Rough figures, taken from calculations and perturbed at random

monoclinic HfO2 (P21/c), vacancy left by a missing O atom as a nearest neighbour of the Y-on-Hf substitution / approximate HSE06 / transition level above valence band (-1/-2) 6.03 eV
wurtzite AlN, V_Al-V_N complex / approximate HSE06 / ε(+1/0) above the valence band maximum 1.69 eV
4H-SiC, Al_Si-Cl_C pair / approximate HSE06 / thermodynamic charge transition level (-1/-2) from the valence band 2.8 eV